ML-r2SCAN gives LiZnTaO₄ in No. 74 a mean electron effective mass of 0.77 m_e.
ML-r²SCAN+U gives YRhO3 in P63cm a mean electron effective mass of 1.66 m_e.